Output of a DFT surrogate for possibly hypothetical materials (not simulated directly).

Crystal  Space group  Theory  Result
Mg3VIn8Sn7As20  Pmm2  ML-HSE06  predicted E_gap 0.38 eV
Cu2In(10-12) surface  P-3m1  ML-BEEF-vdW, on RPBE's structures  BEEF-vdW oxygen adsorption energy E_ads 0.58 eV